# Properties predicted by machine learning for known or invented materials (not calculations)

1. CuGaOS (P2_1/c), Zn at an interstitial site: an ML model of the study of a defect (r2SCAN, against HSE06's band edges) (remark: further charges may be stable) energy of formation of the defect with the Fermi energy at the gap centre, in the growth limit that favours it 2.91 eV